Neural-network predictions for known or invented materials.

With ML-r²SCAN with HSE06's shift, we obtain for amorphous Al48B27Si25 oxynitride with 44% N (remark: a learned potential made the glass; this method failed a lab check) a predicted Tauc gap of 5.1 eV.
With ML-r²SCAN with HSE06's shift, we obtain for amorphous Sn22.4W5.2In4.9O67.6 (remark: a learned potential made the glass; this method failed a lab check) a predicted Tauc gap of 3.1 eV.